Surrogate-model predictions

We ran estimated HSE on F in an interstitial position neighboring vanadium in an interstitial position in germanium (Ge) and found that its complex binding energy (EF at midgap, energy released on pairing) is 0.85 eV.

When P on the Si site paired with a Na atom at an interstitial site in alpha-quartz SiO2 (space group P3221) is calculated with surrogate HSE06, the energy released by the reaction P_Si(-1) + Na_i(-1) → P_Si–Na_i(-2) is 0.53 eV.

When Bi on a lattice site next to a vanadium interstitial in diamond cubic Si is calculated with ML-predicted HSE06, the binding energy (positive if they attract) (between neutral defects) is 0.55 eV.

We ran estimated HSE06 on the first-neighbour pair formed by Ag at a site normally held by Hf and F at an interstitial site in HfZrO4 (space group Pc) (an ordered alloy) and found that its pair binding energy at total charge +1 is 1.14 eV.

We ran ML-predicted HSE06 on Hf on Ga's site next to Nb on Ga's site in In0.5Ga0.5As, with In and Ga in alternate (001) planes (the real alloy is mostly random) and found that its binding energy of the pair in charge state +3 is -0.47 eV.

We ran estimated HSE06 on Mg on the Ga site next to a Sb atom occupying a Ga site in zinc-blende GaP and found that its binding energy for E_F pinned at the valence band's top is 0.67 eV.

We ran ML-estimated HSE06 on the Be_Y-Li_Y complex in bixbyite Y2O3 and found that its binding energy (positive if they attract) (Be_Y(+1) + Li_Y(0) → Be_Y–Li_Y(+1)) is 1.63 eV.

When the 1NN complex of an interstitial Be atom with Hf on the Ga sublattice in wurtzite GaN (space group P63mc) is calculated with ML-predicted HSE06, the binding energy in the neutral charge state is -0.18 eV.

When the Nb_Zr-Fe_i complex in monoclinic ZrO2 is calculated with estimated HSE06, the binding energy (positive if they attract) (Fermi level at the host's own trapped hole's level) is -0.44 eV.

When the Cr_i-H_i complex in α-Al2O3 is calculated with surrogate HSE06, the neutral complex dissociation energy is 2.28 eV.

When an extra, interstitial hydrogen atom beside carbon in place of one oxygen atom in hafnon, HfSiO4 is calculated with surrogate HSE06, the binding energy of the pair in charge state +5 is -0.21 eV.

When the F_Si substitutional defect in the first coordination shell of the V_Si defect in 4H-SiC (space group P63mc) is calculated with ML-HSE06, the binding energy (positive if they attract) (between neutral defects) is 2.8 eV.

We ran ML-HSE06 on a complex of substitutional molybdenum on the hafnium sublattice and silicon in place of one hafnium atom in monoclinic HfO2 and found that its binding energy (positive if they attract) (Mo_Hf(-1) + Si_Hf(-1) → Mo_Hf–Si_Hf(-2)) is 0 eV.

We ran ML-estimated HSE06 on magnesium replacing a gallium atom paired with an extra, interstitial fluorine atom in zinc-blende GaAs and found that its energy lowering upon pairing, Mg_Ga(-1) + F_i(+1) → Mg_Ga–F_i(0) is 0.72 eV.

When Cl occupying one O site and the O_i defect side by side in c-In2O3 is calculated with estimated HSE06, the defect-pair binding energy for Cl_O(+1) + O_i(0) → Cl_O–O_i(+1) is 0.04 eV.

We ran ML-estimated HSE06 on the nearest-neighbour configuration of an extra Si atom between lattice sites and the Re_Si substitutional defect in beta-Si3N4 and found that its energy lowering upon pairing, Re_Si(-1) + Si_i(0) → Re_Si–Si_i(-1) is 3.04 eV.

When B substituting for Ge next to an Y_Ge substitution in hexagonal GeO2 is calculated with estimated HSE06, the reaction energy gain for B_Ge(0) + Y_Ge(+1) → B_Ge–Y_Ge(+1) is 1.93 eV.

We ran surrogate HSE06 on the 1NN complex of Na at an interstitial site with the Na_i defect in β-Ga2O3 and found that its binding energy (positive if they attract) (Fermi level at the conduction band's bottom) is -0.21 eV.

We ran ML-estimated HSE06 on a single Zn atom replacing La with substitutional K on the La site as its nearest neighbour in hexagonal La2O3 and found that its binding energy (positive if they attract) (K_La(0) + Zn_La(0) → K_La–Zn_La(0)) is 1.01 eV.

When a complex of In at a B site and N at a B site in bulk hexagonal BN is calculated with surrogate HSE06, the neutral-state association energy is 0.92 eV.

When the nearest-neighbour pair of interstitial Cl and Li substituting for Ca in fluorite CaF2 is calculated with ML-HSE06, the binding energy for E_F pinned at mid-gap is 0.45 eV.

When Ti on the In sublattice as a nearest neighbour of a vacancy on the Ga sublattice in crystalline InGaZnO4, with Ga and Zn ordered in rows is calculated with estimated HSE06, the binding energy (positive if they attract) (Fermi level at the valence band's top) is 0.27 eV.

We ran surrogate HSE06 on the 1NN complex of a single Na atom replacing Sn with the C-on-O substitution in α-SnO and found that its binding energy (positive if they attract) (C_O(+4) + Na_Sn(-1) → C_O–Na_Sn(+3)) is 1.66 eV.

When a Sr_Zn substitution next to a H atom at an interstitial site in zinc-blende ZnS is calculated with estimated HSE06, the binding energy with pair and constituents neutral is 0.19 eV.